Estimated by a model fitted to DFT

estimated r²SCAN+rVV10 gives ilmenite-type CaSnO3 (01-12) deposited on Sr2Ta2O7 (010) a work of separation of 1.1 J/m2.